Surrogate-model predictions

ML-estimated r²SCAN+rVV10 run on tetragonal BaNb₄O₆(100) covered by orthorhombic ScGe(001) finished: work of separation = 2.1 J/m²
ML-estimated r²SCAN+rVV10 run on λ-LaBO₃(100) covered by orthorhombic LaRh(010) (remark: this method failed a lab check: work of separation) finished: work of separation = 1.15 J/m²